Machine-learning estimates, not calculations

1. HfO2 in Pca21, Be on Hf's site next to interstitial Na: surrogate HSE06 (remark: shallow levels aren't counted) (−/3−) transition level above the valence band 6.05 eV